Surrogate-model predictions

Calculations on NbAs(001)/Si3Ge(110) [diamond structure (100)] with surrogate r2SCAN+rVV10 (remark: this method failed a lab check: work of separation) yield an ideal work of separation of 3.55 J m⁻².
With surrogate r2SCAN+rVV10, we obtain for ZrC(100)/ScSe(100) an ideal work of separation of 1.2 J m⁻².